Estimated by a model fitted to DFT

{"formula": "Fm-3m Au(100) on I4/mcm CoSn2(101)", "xc": "ML-estimated r2SCAN+rVV10", "work of separation [J/m²]": 2.04}
{"formula": "HgIn(01-12) (R-3m)/NbO(100) (Pm-3m) interface", "xc": "ML-estimated r2SCAN+rVV10", "work of separation [J/m²]": 2.31}
{"formula": "CsPbF3(110) (Pm-3m)/AlTaO4(010) (Pbcn) interface", "xc": "ML-estimated r2SCAN+rVV10", "work of separation [J/m²]": 1.05}
{"formula": "Pm-3m Cu3Au(100) on C2/m TaSb2(10-1)", "xc": "ML-estimated r2SCAN+rVV10", "work of separation [J/m²]": 2.01}
{"formula": "Bi2SiO5(110) (Cmc21)/CaSnO3(10-14) (R-3) interface", "xc": "ML-estimated r2SCAN+rVV10", "work of separation [J/m²]": 1.15}
{"formula": "P63/mcm Zr5Ge3(0001) on C2/m Ni3Sn4(20-1)", "xc": "ML-estimated r2SCAN+rVV10", "work of separation [J/m²]": 2.9}
{"formula": "F-43m DyNiSb(100) on Fm-3m AgBr(100)", "xc": "ML-estimated r2SCAN+rVV10", "work of separation [J/m²]": 1.29}
{"formula": "V3Si(100) (Pm-3n)/CoAl(110) (Pm-3m) interface", "xc": "ML-estimated r2SCAN+rVV10", "work of separation [J/m²]": 4.1}